Estimates, from a fitted model

Columns: ML-estimated formation enthalpy [eV/atom]; ML-estimated volume per atom V₀ [Å^3]; ML-estimated thermal conductivity [W/(m K)]; ML-estimated bulk modulus [GPa]; ML-estimated melting point [K]
WCdCl8: -1.02 26.5 0.98 15 491
NaTlS2: -0.69 23.9 1.00 28 858
Pd1.69Mn0.31Si: -0.64 14.32 11.0 160 1369
Pr2Ti2O7: -3.62 12.41 1.76 170 1980
Sr2As: -1.04 32.4 1.49 39 1629
Si2Pd3O10: -1.43 12.00 16.1 75 1282
PdPb: -0.36 20.9 31.6 90 965
ZnCu4S: -0.21 13.61 17.7 100 1162
Co3N2: 0.00 9.43 9.8 210 1331
TbIO: -3.00 24.0 2.86 41 1738
Y3O11: -2.20 12.17 4.28 110 1350
Mo2O3: -1.90 10.79 22.1 210 1930
Al2Nd2La3Si11: -0.63 20.7 15.5 80 1512
YLiK2Cl6: -2.43 26.4 1.04 21 911
Ag2KSe2: -0.56 24.9 1.95 36 1028
YbTlIr4Pt2: -0.30 16.51 17.5 220 1890
Fm-3m Tl2TiCl6: -1.52 26.3 0.55 20 745
Eu2Pd2O7: -1.88 12.10 5.4 190 1722
K2RbErCl6: -2.44 32.0 1.02 17 1023
R-3c Rb3Al2I9: -1.25 43.8 0.385 9 628
HoTbO3: -3.87 14.10 2.33 160 2496
R-3m AgP3Se5: -0.12 23.4 1.39 28 746
TbS2: -1.97 20.1 2.42 90 1893
Mn4Cl6O: -1.63 21.6 1.46 32 959
CrGeNi: -0.25 12.80 4.30 140 1302
Pa-3 Pd3ICl6: -0.57 25.1 1.72 19 574
AuPb: -0.11 23.8 45.2 65 723
Os2Ce: -0.26 18.58 8.4 190 2111
Fm-3m MnPb6O8: -1.26 17.45 1.11 44 1116
Fe3BS6: -0.57 17.05 4.24 65 1187
Cmc2_1 Ti2N2O: -2.04 12.22 7.4 150 1955
Cs5Ga19: -0.22 25.4 11.6 36 758